# A fitted model's guesses (not first-principles results)

With ML-r2SCAN+rVV10, we obtain for the (013) surface plane of orthorhombic Y6Fe5 (space group #71) a surface energy of 1.23 J/m².